crystal, space group, case, functional, remark, result
MgCuSb, I-4c2, -, ML-r2SCAN+rVV10, -, elastic shear modulus 39.5 GPa
MgW in contact with a-HfO2, -, -, ML-r²SCAN, a learned potential made the glass, rigid work of separation 2.02 J/m²
Fe5Si3Ir3Pt3, R3m, -, ML-r2SCAN+D4, -, K_0 231 GPa
YIrMn, Pnma, (001) surface, ML-r2SCAN+rVV10, -, surface energy σ 1.92 J/m²